Machine-learning estimates, not calculations

1. diamond cubic Si, Cl_Si-Ge_Si complex: ML-HSE06 (remark: shallow levels aren't counted) distance of the +2/+1 level below the conduction band 0.61 eV
2. zinc-blende GaAs [F-43m], pair made of vanadium in an interstitial position and Mn at the Ga position: estimated HSE06 (remark: shallow levels aren't counted) transition level above valence band (0/-1) 1.31 eV
3. bixbyite In2O3 [Ia-3], Na_i defect next to Mg at a site normally held by In: surrogate HSE06 (remark: shallow levels aren't counted) energy of the +1/0 transition above the valence band top 0.37 eV
4. rutile SnO2, complex of an extra, interstitial H atom and a Ni interstitial: ML-HSE06 (remark: shallow levels aren't counted) energy of the +3/+2 transition above the valence band top 1.54 eV